Task: estimate the ML-r²SCAN+rVV10 result for melt-quenched amorphous 62.6B2O3–37.4HfO2 (mol%) (remark: a learned potential made the glass).
Answer: Young's modulus 56 GPa

Task: estimate the ML-r2SCAN meta-GGA result for (Nb,Tl)Ox-inserted amorphous SiO2/HfO2 (inserted cations: 50% Nb, 50% Tl) (remark: a learned potential made the glass; this method failed a lab check; the HfO2 is largely crystalline).
Answer: threshold shift -0.640 V